# Predictions of a model fitted to DFT for known or invented materials (not simulated directly)

the cadmium beryllium sulfide Cd3BeS4 [P-43m, cubic] was studied in ML-r2SCAN+rVV10, where its predicted slope of the minimum direct gap vs. ln(V/V0) equals -2.83 eV. the silver rhodium fluoride AgRhF4 [I4/mcm, tetragonal] was studied in ML-DFT-r2SCAN, where its predicted slope of the minimum direct gap vs. ln(V/V0) equals 0.66 eV. Within ML-DFT-r2SCAN, Sr2Cu3O4Cl2 [I4/mmm, tetragonal] is found to have a predicted slope of the minimum direct gap vs. ln(V/V0) of -0.79 eV. Within ML-r2SCAN+rVV10, C16H24Cl2O8 [C2, monoclinic] is found to have a predicted slope of the minimum direct gap vs. ln(V/V0) of 0.74 eV. SrPd2S3 [P41212] was studied in ML-r2SCAN+rVV10, where its predicted slope of the minimum direct gap vs. ln(V/V0) equals -0.87 eV. Within ML-DFT-r2SCAN, ScIn(SbO4)2 [I-4m2] is found to have a predicted slope of the minimum direct gap vs. ln(V/V0) of -7.37 eV. Ge4O3F9 [P1, triclinic] was studied in ML-r2SCAN+U, where its predicted slope of the minimum direct gap vs. ln(V/V0) equals 0.67 eV. the mercury zinc selenide HgZn3Se4 [P-43m, cubic] was studied in ML-DFT-r2SCAN, where its predicted slope of the minimum direct gap vs. ln(V/V0) equals -3.15 eV. the samarium gallium oxide SmGaO3 [R-3c, rhombohedral] was studied in ML-DFT-r2SCAN (remark: 4f levels left out), where its predicted slope of the minimum direct gap vs. ln(V/V0) equals -10.24 eV. Sr2LaWO6 [C2/m] was studied in ML-r2SCAN+U, where its predicted slope of the minimum direct gap vs. ln(V/V0) equals 0.95 eV. Within ML-DFT-r2SCAN, the magnesium aluminum oxide Mg5Al6O14 [P2/m, monoclinic] is found to have a predicted slope of the minimum direct gap vs. ln(V/V0) of -8.23 eV.